# Machine-learning estimates for materials that may not exist (not first-principles results)

compound; symmetry; functional; R(450 nm) [%]
Ba2CaAg7B2; R-3m, no. 166; ML-r²SCAN; 52.1
CaNiGa; P4/nmm, no. 129; ML-r²SCAN; 47.4
Y12MgCuRh10; Immm, no. 71; ML-r²SCAN; 35.2
MnBa6Se8; Fm-3m, no. 225; ML-r2SCAN+rVV10; 17.2
Li6AgCu2; Immm, no. 71; ML-r²SCAN; 72.8
VCoRuPt; Pmmm, no. 47; ML-r²SCAN; 68.2
Re4AlCr5; P-62m; ML-r²SCAN; 58.3
Ba2PdPt3Cu4; P-4m2, no. 115; ML-r²SCAN; 48.6